At the ML-r²SCAN+rVV10 level, rhombohedral DyMnTe2Cl7 in R-3 shows a Debye velocity of 1.69 km s⁻¹.
According to ML-r2SCAN meta-GGA, triclinic Ti2Nb6Rh in P-1 has a Debye velocity of 2.63 km s⁻¹.
According to ML-r2SCAN meta-GGA, monoclinic Sc5Al4 in C2/m has a Debye velocity of 4.39 km s⁻¹.
At the ML-r²SCAN+rVV10 level, Tl2SnAs2S6 in P-3 shows a Debye velocity of 1.95 km s⁻¹.
At the ML-r²SCAN+rVV10 level, triclinic Mn2SnS6 in P-1 shows a Debye velocity of 2.65 km s⁻¹.
At the ML-r²SCAN+rVV10 level, Cu2ZnSiSe3S in P1 shows a Debye velocity of 2.88 km s⁻¹.
At the ML-r2SCAN meta-GGA level, hexagonal CrAu3Al2 in P6_3/mmc shows a Debye velocity of 2.15 km s⁻¹.
According to ML-r2SCAN meta-GGA, orthorhombic Ba3InAlPb2 in Imm2 has a Debye velocity of 1.93 km s⁻¹.
According to ML-r²SCAN+rVV10, cubic ZrTe (zirconium monotelluride) in Fm-3m has a Debye velocity of 2.49 km s⁻¹.
According to ML-r2SCAN meta-GGA, tetragonal Y2NiIrB2Si2 in P-4m2 has a Debye velocity of 3.98 km s⁻¹.
According to ML-r2SCAN meta-GGA, Zr12Al4Ag9Rh in R-3m has a Debye velocity of 2.56 km s⁻¹.
At the ML-r2SCAN meta-GGA level, orthorhombic MnPt5 in Cmmm shows a Debye velocity of 2.39 km s⁻¹.
According to ML-r²SCAN+U, monoclinic CoTi2O5 (cobalt dititanate) in C2/c has a Debye velocity of 4.76 km s⁻¹.
According to ML-r²SCAN+U, rhombohedral ordered Sr0.5Ca0.5MnC2O6 in R-3 has a Debye velocity of 3.44 km s⁻¹.
According to ML-r2SCAN meta-GGA, monoclinic Mo2Pd3S4 in C2/m has a Debye velocity of 2.47 km s⁻¹.
According to ML-r²SCAN+rVV10, V7H16C7I2OF2 in P-1 has a Debye velocity of 2.27 km s⁻¹.